Surrogate-model predictions

According to ML-estimated HSE06, P on W's site next to Ti on W's site in 2H-WS2 has a binding energy when E_F lies at the conduction band's bottom of -0.86 eV.
At the estimated HSE06 level, the nearest-neighbour pair of Y substituting for Ga and W at a site normally held by Ga in wurtzite GaN shows a binding energy evaluated at the valence band's top of 0.12 eV.
At the estimated HSE06 level, a complex of a Mn_i interstitial and interstitial N in silicon shows an energy gain upon Mn_i(+1) + N_i(0) → Mn_i–N_i(+1) of 2.12 eV.
At the ML-HSE06 level, the C_Ti-W_Ti pair in rutile TiO2 (space group P42/mnm) shows an energy lowering upon pairing, C_Ti(+2) + W_Ti(+2) → C_Ti–W_Ti(+4) of 0.37 eV.
According to ML-predicted HSE06, Br on N's site next to O on N's site in h-BN (space group P63/mmc) has a binding energy for Br_N(+2) + O_N(+1) → Br_N–O_N(+3) of -1.78 eV.
At the surrogate HSE06 level, a complex of Ba replacing a Hf atom and I at an O site in monoclinic HfO2 shows a binding energy for Ba_Hf(+1) + I_O(+4) → Ba_Hf–I_O(+5) of 2.46 eV.
At the estimated HSE06 level, Sr on La's site next to Zn on La's site in A-La2O3 shows a neutral-state association energy of 0.73 eV.
At the ML-estimated HSE06 level, Be on the C site paired with Ge in place of one Si atom in 4H-SiC (space group P63mc) shows an energy lowering upon pairing, Be_C(0) + Ge_Si(0) → Be_C–Ge_Si(0) of 0.45 eV.
According to ML-HSE06, the F_i-Ni_i pair in diamond (C) has a binding energy (Fermi level at the conduction band's bottom) of -0.03 eV.
At the surrogate HSE06 level, the Li-on-Ga substitution immediately neighbouring a single N atom replacing Sb in zinc-blende GaSb shows an energy gain upon Li_Ga(-2) + N_Sb(0) → Li_Ga–N_Sb(-2) of 0.71 eV.
According to estimated HSE06, the first-neighbour pair formed by N at an interstitial site and H at an interstitial site in sapphire (Al2O3) has a neutral complex dissociation energy of 4.46 eV.
According to surrogate HSE06, Si in place of one Te atom paired with a Na interstitial in zinc-blende CdTe has a complex binding energy for total charge -1 of 0.81 eV.
According to ML-estimated HSE06, the V_Sn defect with substitutional Nb on the Sn site as its nearest neighbour in litharge-type SnO has a defect-pair binding energy for Nb_Sn(+1) + v_Sn(-2) → Nb_Sn–v_Sn(-1) of 0.72 eV.
According to surrogate HSE06, Lu at a site normally held by Ga paired with interstitial O at nearest-neighbour distance in zinc-blende GaP has a fixed-charge binding energy for Lu_Ga(0) + O_i(0) → Lu_Ga–O_i(0) of 0.36 eV.
According to ML-predicted HSE06, Li on Be's site next to Zr on Be's site in alpha-BeO has a binding energy (positive if they attract) (between neutral defects) of 6.38 eV.
According to surrogate HSE06, substitutional Zn on the Al sublattice paired with a K interstitial in w-AlN has a binding energy (positive if they attract) (Zn_Al(0) + K_i(+1) → Zn_Al–K_i(+1)) of 0.35 eV.
At the estimated HSE06 level, a nearest-neighbor pair of molybdenum substituting for silicon and boron at a silicon site in HfSiO4 (space group I41/amd) shows an association energy for B_Si(-1) + Mo_Si(-1) → B_Si–Mo_Si(-2) of -0.08 eV.
According to ML-HSE06, a complex of one Ba atom in place of a host Zr atom and N occupying one O site at nearest-neighbour separation in monoclinic ZrO2 has a defect-pair binding energy for Ba_Zr(-2) + N_O(-1) → Ba_Zr–N_O(-3) of -0.72 eV.
At the surrogate HSE06 level, P in place of one Zn atom next to a K interstitial in B4 ZnO shows a defect-pair binding energy for P_Zn(+1) + K_i(+1) → P_Zn–K_i(+2) of -0.31 eV.
At the surrogate HSE06 level, Ga on the Ge sublattice immediately neighbouring W at a site normally held by Ge in rutile GeO2 shows a binding energy in the neutral charge state of 3.59 eV.
According to ML-estimated HSE06, a vacancy on the Ce site beside Te in place of one O atom in fluorite CeO2 has a binding energy of the pair in charge state -2 of 3.97 eV.
According to ML-HSE06, a complex of Al substituting for Zn and an O atom at an interstitial site in zinc-blende ZnTe has a charge-neutral pair binding energy of 0.28 eV.
At the ML-HSE06 level, the Na-on-In substitution and the Sn-on-In substitution side by side in zinc-blende InP shows a binding energy of the pair in charge state -1 of 0.61 eV.
According to ML-estimated HSE06, Sc on In's site next to a vacancy of O in bixbyite In2O3 has a binding energy (positive if they attract) (Fermi level at the conduction band's bottom) of -0.01 eV.
At the estimated HSE06 level, the Ta_Y substitutional defect in the first coordination shell of the Ca_Y substitutional defect in bixbyite Y2O3 shows a binding energy of the pair in charge state -2 of -0.07 eV.
According to estimated HSE06, the As_Ga-Y_Ga complex in cubic GaAs has a binding energy (positive if they attract) (Fermi level at the conduction band's bottom) of 0.2 eV.
According to ML-HSE06, Mo on W's site next to Mo on W's site in bulk 2H-WSe2 has a pair binding energy at total charge 0 of -0.16 eV.
At the surrogate HSE06 level, the Cu_i-F_i complex in quartz (SiO2) (space group P3221) shows a binding energy of the neutral pair of 5.87 eV.
According to surrogate HSE06, the C_Al-W_Al pair in zinc-blende AlAs has a binding energy (positive if they attract) (between neutral defects) of 0.87 eV.
At the surrogate HSE06 level, substitutional Si on the In site directly beside Fe occupying one In site in InGaZnO4 (space group P2/m) (an ordered alloy) shows a binding energy (positive if they attract) (Fermi level at the valence band's top) of -0.11 eV.
At the ML-predicted HSE06 level, a nearest-neighbor pair of a fluorine atom at an interstitial site and tin in place of one germanium atom in diamond-cubic Ge shows a neutral binding energy of -0.01 eV.
At the ML-estimated HSE06 level, a complex of In replacing a B atom and a B vacancy in cubic BAs (space group F-43m) shows a binding energy (positive if they attract) (between neutral defects) of 0.79 eV.